## bcc aluminum, silicon dissolved at low concentration
ML-r2SCAN meta-GGA results
ΔH_sol (elemental solute reference): 0.73 eV

## β-NaFeO2-type LiGaO2 (010) covered by RuAl (110)
ML-r²SCAN+rVV10 results
remark: this method failed a lab check
work of interfacial separation per unit area: 1.61 J/m²

## amorphous S27Se34Bi39
ML-r2SCAN meta-GGA results
remark: a learned potential made the glass
static dielectric constant: 26.9

## Al0.45Hf0.36Y0.19O0.32N0.91 glass
ML-r²SCAN+rVV10 results
remark: a learned potential made the glass
ρ: 6.38 g/cm^3

## antifluorite-type Li2O (111) covered by Os (0001)
ML-r²SCAN+rVV10 with HSE06 band edges results
Schottky barrier Φn: 5.40 eV

## CaSnSeS [Pmm2]
ML-r²SCAN+rVV10 results
E_f: -1.40 eV per atom

## Ta2O5–SiO2–TiO2 glass (43.9 mol% Ta2O5, 47.5 mol% SiO2, 8.6 mol% TiO2)
ML-r2SCAN meta-GGA results
remark: a learned potential made the glass
form. energy: -2.92 eV per atom

## amorphous Si89Hf11 oxynitride with 56% N
ML-r²SCAN+rVV10 results
remark: a learned potential made the glass
ρ: 3.59 g/cm^3